Surrogate-model predictions for real and hypothetical materials (not calculations)

[ML-r²SCAN] LaRh6P4 in P-6m2, Rh and La on each other's sites, charge: 0: formation energy of a pair of neighbouring anti-site defects = 4.49 eV
[ML-r²SCAN] MgCo3 in Pm-3m, Co and Mg on each other's sites, charge: 0: formation energy of a pair of neighbouring anti-site defects = 0.24 eV
[ML-r²SCAN] Zr4NiBi2 in I4/mcm, Ni and Bi on each other's sites, charge: 0: formation energy of a pair of neighbouring anti-site defects = 2.38 eV
[ML-r²SCAN] CoAl6 in No. 63, Al/Co site exchange, charge: 0: formation energy of a pair of neighbouring anti-site defects = 1.66 eV
[ML-r²SCAN] Ni2TiSn in P63/mmc, Ni and Sn on each other's sites, charge: 0: formation energy of a pair of neighbouring anti-site defects = 2.18 eV
[ML-r²SCAN] SnSi in F-43m, Si and Sn on each other's sites, charge: 0: formation energy of a pair of neighbouring anti-site defects = -0.02 eV
[ML-r²SCAN] CaCdTi2O6 in No. 11, Ti/Cd site exchange, charge: 0: formation energy of a pair of neighbouring anti-site defects = 1.21 eV
[ML-r²SCAN] La3Al2Au2 in Immm, Al and Au on each other's sites, charge: 0: formation energy of a pair of neighbouring anti-site defects = 0.13 eV